formula; symmetry; system; method; remark; result
Pd₃Ga₄Nd₆Sr₃O₂₁; P1̄, triclinic; -; ML-HSE; -; ε_∞ 4.53
amorphous TiO₂–TeO₂–Y₂O₃ (64.9 mol% TiO₂, 32 mol% TeO₂, 3.1 mol% Y₂O₃); -; -; ML-r²SCAN; a learned potential made the glass; ε_s 25.8
Ba2Ga3Sn2; C2/m; -; ML-r²SCAN; -; ħω_p 3.36 eV
GeWO5; I-4; Ga on Ge's site; ML-DD-RSH-CAM; further charges may be stable; acceptor ionization energy (-/0) 1.81 eV